Surrogate-model predictions for known or invented materials

Calculations on BaTi₄As₆O₂₄ (R3̄) with ML-r²SCAN shifted to the HSE06 gap yield a birefringence at 589 nm of 0.0149. With ML-r²SCAN+U shifted to the HSE06 gap, we obtain for CrIn₂Cu₃O₆ (P6₃/mcm) a birefringence at 589 nm of 0.191. Calculations on H22CSe3O16F18 (P21) with ML-r²SCAN+rVV10 shifted to the HSE06 gap yield a birefringence at 589 nm of 0.0219. Calculations on BaSiB₂Se₆ (P1) with ML-r²SCAN shifted to the HSE06 gap yield a birefringence at 589 nm of 0.084. With ML-r²SCAN+rVV10 shifted to the HSE06 gap, we obtain for C₁₀H₇Cu₃I₂N₂Se (C2/m) a birefringence at 589 nm of 0.52. Calculations on Ca4FeCr2O9 (P321) with ML-r²SCAN+U shifted to the HSE06 gap yield a birefringence at 589 nm of 0.241. Calculations on C15H17NO (P21) with ML-r²SCAN+rVV10 shifted to the HSE06 gap yield a birefringence at 589 nm of 0.180. With ML-r²SCAN+rVV10 shifted to the HSE06 gap, we obtain for Cs2LiCl3 (Immm) a birefringence at 589 nm of 0.0097.